ML-r²SCAN+rVV10 with HSE06 band edges predicts that single-layer phosphorene in contact with AuIn<sub>2</sub>(111) (remark: this method failed a lab check) has an electron barrier of 0.37 eV.
ML-r²SCAN+rVV10 with HSE06 band edges predicts that single-layer InSe in contact with V(110) (remark: this method failed a lab check) has an electron barrier of 0.95 eV.
ML-r²SCAN+rVV10 with HSE06 band edges predicts that monolayer TiS3 on ZrSiSe (remark: this method failed a lab check) has an electron barrier of 0.35 eV.
ML-r²SCAN+rVV10 with HSE06 band edges gives monolayer HfSe2 on VN(100) (remark: this method failed a lab check) an electron barrier of 0.20 eV.